Surrogate-model predictions

When face-centered cubic Al (110) on a monoclinic TaAs2 (10-1) substrate is calculated with surrogate r²SCAN+rVV10, the ideal work of separation is 1.5 J m⁻².